ML-r²SCAN+rVV10 gives a-Te60Sn23Ge12Se5 (remark: a learned potential made the glass) a ΔE_form of -0.04 eV/atom.
ML-DFT (r2SCAN) predicts that Nb56B39Fe5 metallic glass (remark: a learned potential made the glass; the modulus is about 15% above a fully relaxed glass's) has an elastic modulus of 219 GPa.
ML-r²SCAN+rVV10 with HSE06 band edges gives P-31c Ti6O(0001) on Pbcm CaNb2O4(010) (remark: this method failed a lab check) a ΦBn of 2.09 eV.
ML-r²SCAN+rVV10 gives the (100) surface of BaCaHgSb2 (Cmc2_1, orthorhombic) a surface energy σ of 0.77 J/m^2.
ML-r²SCAN+rVV10 predicts that Fm-3m Pd(111) on I-4 InPS4(100) (remark: this method failed a lab check) has a separation work of 1.76 J/m^2.
ML-r²SCAN+rVV10 predicts that the LuNiSb(110) [F-43m]/CuInS2(110) [I-42d] interface (remark: this method failed a lab check) has a separation work of 1.50 J/m^2.
an ML model of the study of adsorption in HSE06+D4 (starting from r²SCAN's structures) gives the (10-11) surface of Hf2GaN (P6_3/mmc, hexagonal) a N adsorption energy (HSE06+D4) of -2.37 eV.
ML-r²SCAN+rVV10 with HSE06 band edges gives N at the Te position in ordered ZrTe1.5Se1.5 (P2_1/m, monoclinic) (in the growth regime where the defect forms most readily) (remark: further charges may be stable) an energy of defect formation with the Fermi level at the gap centre of 2.16 eV.
ML-DFT (r2SCAN) gives Ba3SrIr2O9 (C2/c, monoclinic) a formation energy from the elements of -2.14 eV/atom.
ML-r²SCAN with HSE06's shift gives a-Ta2O5–GeO2–Al2O3 (59.8 mol% Ta2O5, 29.1 mol% GeO2, 11.1 mol% Al2O3) (remark: a learned potential made the glass; this method failed a lab check) a predicted Tauc gap energy ET of 4.82 eV.
ML-DFT (r2SCAN) predicts that a-Se50As36Ge8S6 (remark: a learned potential made the glass) has a static k value of 10.2.
ML-DFT (r2SCAN) predicts that Li3SrAlO4 (P-31m) has an average linear thermal expansivity at room temperature of 13.5 10⁻⁶/K.
ML-hybrid DFT (HSE06) gives a-Te36As32Ga15Si9Se8 (remark: a learned potential made the glass) a predicted Eg excluding tail states of 1.63 eV.
ML-r²SCAN+U+rVV10 gives FeMo4Pt3O15 (P2, monoclinic) a formation energy from the elements of -1.54 eV/atom.
ML-DFT (r2SCAN) gives Nb on InAs(001) an interfacial energy γ of -0.06 J/m^2.
ML-r²SCAN+rVV10 with HSE06 band edges gives NiAl(110) on MgTiO3(0001) (ilmenite structure) a ΦBn of 1.34 eV.
ML-r²SCAN with HSE06 band edges gives Sb at the Sn position in CdSnF6 (R-3, rhombohedral) (in the growth regime where the defect forms most readily) (remark: further charges may be stable) an energy of defect formation with the Fermi level at the gap centre of -1.34 eV.
ML-DFT (r2SCAN) predicts that the (310) surface of Sc5Au2 (C2/c, monoclinic) has a vacuum work function of 3.42 eV.
ML-r²SCAN+rVV10 with HSE06 band edges predicts that monolayer GeS on Mg(0001) (remark: this method failed a lab check) has a ΦBn of 0.69 eV.
ML-HSE06 + SOC gives AlAs/In0.1875Ga0.8125As on GaAs0.5625P0.4375(001) (remark: this method failed a lab check) a valence band offset (AlAs relative to In0.1875Ga0.8125As) of -0.67 eV.
ML-DFT (r2SCAN) gives a dilute Sr solute in V (Im-3m) a solution enthalpy referenced to the pure solute element of 4.61 eV.
ML-r²SCAN+rVV10 gives the Al2O3(01-12) [R-3c]/CuGaSe2(110) [I-42d] interface (remark: this method failed a lab check) a separation work of 0.65 J/m^2.
ML-DFT (r2SCAN) predicts that CrPd6Sb (P4/mmm, tetragonal) has a predicted electronic band gap of 0.00 eV.
ML-hybrid DFT (HSE06) gives Mg2V6Sn3O22 (C2/m, monoclinic) a formation energy from the elements of -2.30 eV/atom.